Nb3Pt on InGaP2(001); ML-r2SCAN meta-GGA; interface energy: 0.17 J/m²
amorphous (In2O3)0.29(ZnO)0.516(SnO2)0.194; ML-r²SCAN+rVV10 (remark: a learned potential made the glass); Young's modulus: 107 GPa
Hf35Ga12N25 (space group C2/m), V_{Ga}^{0} defect, Ga-rich; ML-r2SCAN meta-GGA; formation energy: 1.29 eV
La3Ta4NbV8 (space group Cmcm); ML-r2SCAN meta-GGA; estimated band gap: 0.00 eV
GaN/a-HfZrO4 interface; ML-r²SCAN with hybrid band edges (remark: a learned potential made the glass; this method failed a lab check); electron barrier: 1.55 eV
strontium oxide (SrO) (space group F-43m), O and Sr on each other's sites, charge: 0; ML-r²SCAN+rVV10; energy to exchange two nearby atoms: 8.71 eV
AgSm2P2 (space group P6_3/mmc); ML-r2SCAN meta-GGA; resistivity at 300 K: 50 μΩ cm
I-42d AgAlS2(101) on P-4m2 CdZnTe2(100) [zincblende (110)]; ML-r²SCAN+rVV10 with HSE06 band edges; valence offset (film less substrate): -0.98 eV
(100)-oriented Zr3O3N2 surface (space group Cmcm), from the bulk band edges; ML-HSE06 hybrid DFT; ionization potential: 5.89 eV
Pt3CoP8 (space group R-3); ML-r2SCAN meta-GGA; shear modulus: 126 GPa
LuYO4 (space group P2_1/m), Lu_{Y} defect, Δμ at the growth limit of lowest defect ΔH_f; ML-r²SCAN with HSE06 band edges (remark: further charges may be stable); formation energy with Fermi level in mid gap: -0.18 eV
(101)-oriented ZnCdCsCl5 surface (space group C2/c), from the bulk band edges; ML-r²SCAN+rVV10; ionization potential: 7.48 eV